{"compound": "amorphous SiO2/HfO2 stack with an oxide layer whose cations are 75% vanadium and 25% samarium", "method": "ML-r2SCAN", "remark": "a learned potential made the glass; this method failed a lab check; the HfO2 is largely crystalline", "threshold voltage shift ΔV_th [V]": -0.259}